Estimated by a model fitted to DFT

1. TiTe$_{2}$(0001) on Ta$_{2}$C(10$\bar{1}$0): surrogate r2SCAN+rVV10 work of separation per unit area 2 J m-2
2. V$_{3}$Ge(111) on ScPd$_{3}$(111): surrogate r2SCAN+rVV10 work of separation per unit area 3.5 J m-2
3. ZrIr$_{3}$(110) on PtIn$_{2}$(110): surrogate r2SCAN+rVV10 work of separation per unit area 3.3 J m-2
4. YbIn(110) on LuMg(110): surrogate r2SCAN+rVV10 work of separation per unit area 2.3 J m-2